These calculated values have been blurred a little, so none is exact

approximate HSE06 gives calcium substituting for hafnium next to sulfur substituting for oxygen in monoclinic HfO₂ (remark: the host may rearrange around Ca_Hf–S_O(+6); Ca_Hf–S_O(+6) may not be converged; the host may rearrange around Ca_Hf(0); the host may rearrange around S_O(+6); S_O(+6) may not be converged) a pair binding energy for (Ca_Hf-S_O)⁶⁺ formed from Ca_Hf⁰ + S_O⁶⁺ (positive if bound) of 1.82 eV. approximate HSE06 predicts that boron substituting for gallium next to the gallium self-interstitial in hexagonal GaN (remark: B_Ga–Ga_i(+3) has rearranged away from the named sites) has a pair binding energy for (B_Ga-Gaᵢ)³⁺ formed from B_Ga⁰ + Gaᵢ³⁺ (positive if bound) of 3.52 eV. approximate HSE06 gives oxygen substituting for carbon next to nitrogen at an interstitial site in 4H-SiC (remark: O_C–N_i(+1) can rearrange into a lower defect; O_C–N_i can rearrange into a lower defect; N_i can rearrange into a lower defect) a pair binding energy for EF at the VBM (positive if bound) of -0.47 eV. approximate HSE06 predicts that niobium substituting for titanium next to yttrium substituting for titanium in anatase TiO₂ (space group I4₁/amd) (remark: the host may rearrange around Nb_Ti–Y_Ti(+2)) has an ε(2+/+) − Ev of 0.69 eV. approximate HSE06 gives a selenium-site vacancy next to a zinc-site vacancy in cubic ZnSe (remark: the host may rearrange around v_Se–v_Zn(+2)) a pair binding energy for (V_Se-V_Zn)²⁺ formed from V_Se²⁺ + V_Zn⁰ (positive if bound) of 1.18 eV. approximate HSE06 predicts that tin substituting for indium next to titanium substituting for indium in bixbyite In₂O₃ has a pair binding energy for (Sn_In-Ti_In)²⁺ formed from Sn_In⁺ + Ti_In⁺ (positive if bound) of -0.17 eV. approximate r2SCAN predicts that palladium interstitial migration in cubic Y₂O₃ (space group Ia-3) (bixbyite, doubly positive, unpaired electrons: 2) (remark: If the spin changes on the way, to 0 unpaired electrons, the barrier in r2SCAN could be as low as 1.27 eV; If the spin changes on the way, to 0 unpaired electrons, the barrier in HSE06 could be as low as 1.28 eV) has a 3D migration barrier of 2.12 eV. approximate HSE06 gives arsenic substituting for silicon next to the oxygen self-interstitial in α-quartz SiO₂ (space group P3₂21) an ε(+/0) − Ev of 2.27 eV.